Estimates, from a fitted model

Columns: ML-estimated Debye temperature [K]; ML-estimated enthalpy of formation from the elements [eV/atom]; ML-estimated polycrystalline bulk modulus [GPa]; ML-estimated thermal conductivity λ [W/(m K)]; ML-estimated linear thermal expansivity [10⁻⁶ K⁻¹]
copper gold silicide (CuAuSi₃) = 340 -0.04 122 30.8 10.9
Co-Ta-Mn compound CoTaMn = 370 -0.22 214 8.8 9.7
lanthanum copper silicide (LaCuSi₂) = 430 -0.63 100 21.8 12.6
Fe-Pd-Pt compound Fe₃Pd₁₆Pt₄ = 280 -0.13 205 39.0 12.2
Cu1.3Ag0.7Sb = 240 -0.02 83 38.7 18.4
InSiO = 320 -1.16 62 9.4 8.5
Mn3Ge2HfIr2 = 290 -0.50 173 5.3 10.9
Ag₃Ho₄Te₄PO₁₈ = 290 -2.15 80 0.95 11.6
Si2Ru = 600 -0.50 199 16.8 7.2
GdCo = 230 -0.17 65 12.8 12.1
Sr3SbAs = 230 -1.20 36.0 1.24 15.5
titanium manganese oxide (Ti₄Mn₂O) = 450 -0.96 169 6.6 11.4
Ga₂Te₅Pd₁₄ = 210 -0.42 123 11.1 14.3
Ge₂H₂O₇ = 360 -1.13 28.1 4.72 19.6
As₀.₈₅P₀.₁₅ = 240 0.01 34.7 5.9 15.9
Mg2As1.71P0.29O7 = 540 -2.27 106 3.94 6.9
zirconium niobium selenide (ZrNbSe) = 320 -0.97 111 9.7 9.4
Zr-Fe-Os compound Zr₀.₉Fe₀.₁Os = 320 -0.49 235 18.2 6.4
LaNi = 170 -0.27 53 19.1 14.0
BaNdNiO4 = 350 -2.67 120 3.01 12.9
sodium copper iridium oxide (NaCu₃Ir₄O₁₂) = 400 -0.92 226 7.6 7.9
LaPt3Ge [P4mm] = 230 -0.96 139 12.2 10.2
tantalum cobalt germanide (TaCoGe) = 410 -0.45 207 7.9 8.4
BaPS = 250 -1.59 39.3 1.41 12.0